Machine-learning estimates, not calculations

crystal	case	functional	long-range migration barrier [eV]
GaSb	interstitial Ta atom with charge +2, zinc-blende	ML-predicted r2SCAN	1.56